Machine-learning estimates, not calculations

1. TiO2 (I41/amd), F migration by the vacancy mechanism, anatase, on O's site, paired with a vacancy of O, charge +1: ML-DFT (r2SCAN) migration barrier 2.34 eV
2. bulk 2H-WS2, Be_i diffusion, 2+ charge state: ML-DFT (r2SCAN) migration barrier 0.62 eV